The ML-estimated band gap of Tm0.3Ho0.7CrO3, for what it's worth, is 3.05 electron volts.

The ML-estimated band gap of In0.8Fe1.2O3, for what it's worth, is 1.60 electron volts.

The ML-estimated band gap of NaAl3P2S10, for what it's worth, is 3.03 electron volts.

The ML-estimated band gap of Cu0.85Ag0.15I, for what it's worth, is 2.92 electron volts.

The ML-estimated band gap of Fe(CeSe2)2, for what it's worth, is 2.18 electron volts.

The ML-estimated band gap of RbTm(WO4)2, for what it's worth, is 4.65 electron volts.

The ML-estimated band gap of Mg3AgPS6, for what it's worth, is 2.91 electron volts.

The ML-estimated band gap of CdRh2S4, for what it's worth, is 0.97 electron volts.

The ML-estimated band gap of Pb3Ir2Si3O12, for what it's worth, is 1.62 electron volts.

The ML-estimated band gap of Yb0.8Nb0.2Te [Fm-3m], for what it's worth, is 0.53 electron volts.

The ML-estimated band gap of Zn0.65S0.7Ga0.3P0.35, for what it's worth, is 0.96 electron volts.

The ML-estimated band gap of RbCu2TeS6, for what it's worth, is 1.85 electron volts.